Estimated by a model fitted to DFT

Ge, interstitial Ta (Ta_i) diffusion, neutral | ML-r2SCAN meta-GGA | migration barrier: 1.78 eV
GaP (F-43m), B migration by the vacancy mechanism, zinc-blende, on Ga's site, paired with a vacancy of Ga, charge -3 | surrogate HSE06 hybrid DFT | migration barrier: 2.43 eV
SiO2 (P3221), Sr migration by the interstitial mechanism, α-quartz, charge +2 | estimated r2SCAN meta-GGA | migration barrier: 0.38 eV
GaAs (F-43m), Hf migration by the interstitial mechanism, zinc-blende, charge +4 | ML-r2SCAN meta-GGA | migration barrier: 2.18 eV
GaN (P63mc), Cu migration by the vacancy mechanism, wurtzite, on Ga's site, paired with a vacancy of Ga, charge -4 | surrogate r2SCAN meta-GGA | migration barrier: 2.05 eV
bixbyite Y2O3 (Ia-3), vacancy-assisted diffusion of substitutional Te on O sites, neutral | ML-predicted HSE06 hybrid DFT | migration barrier: 2.92 eV
ZnSe (F-43m), P migration by the interstitial mechanism, zinc-blende, charge +1 | surrogate r2SCAN meta-GGA | migration barrier: 0.72 eV
InP, interstitial Pt (Pt_i) diffusion, neutral | ML-predicted r2SCAN meta-GGA | migration barrier: 0.75 eV
AlAs, interstitial P (P_i) diffusion, +1 charge state | estimated r2SCAN meta-GGA | migration barrier: 0.78 eV
MgO, vacancy-assisted diffusion of substitutional P on O sites, +1 charge state | estimated r2SCAN meta-GGA | migration barrier: 2.81 eV
CaF2 (Fm-3m), Sn migration by the interstitial mechanism, fluorite-type, charge +2 | ML-r2SCAN meta-GGA | migration barrier: 1.85 eV
β-Ga2O3 (C2/m), interstitial Pd (Pd_i) diffusion, +2 charge state | ML-HSE06 hybrid DFT | migration barrier: 0.93 eV